# Neural-network predictions for real and hypothetical materials (not first-principles results)

| compound | symmetry | functional | heat capacity per unit mass at constant volume and 298 K [J/(g K)] |
|---|---|---|---|
| V3Nb | Pm-3n | ML-r²SCAN | 0.38 |
| Ca6TcS8 | Fm-3m | ML-r2SCAN+U | 0.58 |
| praseodymium niobate | C2/c, #15 | ML-r²SCAN | 0.39 |
| C₂₂H₁₈O₈ | P1̄, #2 | ML-r²SCAN | 1.1 |